VCoSc2 [P4/mmm] by ML-r²SCAN -> interband ε2 (2 eV) 17.2
tetragonal HfH2 (101) on trigonal La2O2S (01-11) by ML-r²SCAN+rVV10 with HSE06 band edges (remark: this method failed a lab check) -> hole barrier 3.25 eV
ordered In0.5Al0.5N [P-4m2], platinum atom occupying an aluminum lattice site by ML-r²SCAN+rVV10, against HSE06's band edges -> defect's deepest level, from the nearer band edge 0.87 eV
Be12Ag2Sn4Te2Pd3 [Amm2] by ML-r²SCAN -> lowest plasmon 16.3 eV
BaAlGe [P63/mmc] by ML-r²SCAN -> interband ε2 (1 eV) 8.9
La2CrSiN [C2/m] by ML-r²SCAN -> interband ε2 (1 eV) 19.8
Ga10PdBa3O20 [C2/m] by ML-r²SCAN -> volume 13.2 Å³ per atom
Sc16Sb5Te6PtSe4 [P-31m] by ML-r²SCAN (remark: probably metallic, and in good metals electrons carry most of the heat) -> minimum lattice thermal conductivity 0.673 W/(m K)